Surrogate-model predictions

Within ML-estimated HSE06, Li occupying one Hf site next to a vacancy on the O sublattice in m-HfO2 is found to have an energy lowering upon pairing, Li_Hf(-3) + v_O(0) → Li_Hf–v_O(-3) of 0.22 eV.

The Ca_Zr substitutional defect adjacent to a vacancy left by a missing Zr atom in HfZrO4 in Pc (an ordered alloy) was studied in ML-HSE06 (remark: shallow levels aren't counted), where its E(-4/-6) − E_VBM equals 2.42 eV.

Within surrogate HSE06, C on O's site next to F on O's site in θ-Al2O3 is found to have a binding energy with pair and constituents neutral of 3.53 eV.

Within ML-predicted HSE06, the Ag_Si-Co_i complex in diamond cubic Si in Fd-3m is found to have an association energy for Ag_Si(0) + Co_i(+1) → Ag_Si–Co_i(+1) of 0.7 eV.

Within estimated HSE06, C substituting for O next to Lu on the Zr site in monoclinic ZrO2 in P21/c (remark: shallow levels aren't counted) is found to have a transition level above valence band (+3/+2) of 2.88 eV.

Within ML-predicted r2SCAN, W migration by the interstitial mechanism in Ga2O3 in C2/m (β-phase, charge +1) is found to have a migration enthalpy of 0.98 eV.

The interstitial F atom [+1] in AlAs in F-43m (zinc-blende) was studied in ML-r2SCAN, where its energy barrier for diffusion (excluding formation) equals 1.36 eV.

Within ML-estimated r2SCAN, As migration by the vacancy mechanism in SiC in P63mc (4H, on C's site, paired with a vacancy of C, charge +1) is found to have a migration barrier of 5.28 eV.